Mn₂La₂Se₅ (R3m) by ML-r²SCAN+rVV10 → energy by which FM order is favored over the best competing order -111 meV per magnetic atom
IrMg₃ (Pm3̄m) by ML-r2SCAN → energy by which FM order is favored over the best competing order 5 meV per magnetic atom